Approximate values from a learned model for possibly hypothetical materials (not simulated directly)

Task: estimate the ML-r²SCAN result for Pr₃Fe₆Si₆Rh₈ (space group Cmm2).
Answer: shear modulus μ 78 GPa